Estimates for ideal, clean interfaces

[ML-predicted r2SCAN+rVV10] monoclinic gallium oxide (100) deposited on Sr4As2O (001): interfacial work of separation = 0.7 J/m²
[ML-predicted r2SCAN+rVV10] Ti2GaC (0001) deposited on platinum diphosphide (110) (remark: this method failed a lab check: work of separation): interfacial work of separation = 4.3 J/m²